ML estimates for materials that may not exist:

Task: estimate the ML-r²SCAN with HSE06 band edges result for the point defect H(i) in AgCu3O2 (#166) (remark: further charges may be stable).
Answer: (0/−) thermodynamic transition level above the valence band edge 1.7 eV

Task: estimate the ML model of the study of a defect (r²SCAN, against HSE06's band edges) result for the point defect Nb(Si) in Si19Te8 (#161) (remark: further charges may be stable).
Answer: ΔEf of the defect at midgap under optimal growth conditions for its formation 3.2 eV

Task: estimate the ML-HSE06 with spin–orbit coupling result for CdS0.375Se0.5625Te0.0625/ZnTe grown on ZnTe(110) (remark: this method failed a lab check).
Answer: CBM of the second layer relative to the first layer 1.4 eV

Q: What does ML-r²SCAN+rVV10 give for P63/mmc Hf(0001) on P63/mmc LiO(10-10) (remark: this method failed a lab check)?
A: The ideal work of separation is 6.4 J m⁻².

Task: estimate the ML-r2SCAN result for amorphous AlHfP (atomic ratio Al:Hf:P = 59:13:28) (remark: a learned potential made the glass).
Answer: formation energy E_f -0.3 eV atom⁻¹

Q: What does ML-r2SCAN give for the CaNi4Sn2(221) surface (#136)?
A: The surface energy γ is 1.2 J m⁻².

Q: What does ML-r²SCAN with HSE06 band edges give for a PdCoO2 contact on ZnTe (110) (remark: this method failed a lab check)?
A: The φBn is 1.5 eV.

Task: estimate the ML-r²SCAN+U result for Sr2Zn2HgH6PdF6 (#2).
Answer: bulk modulus 40 GPa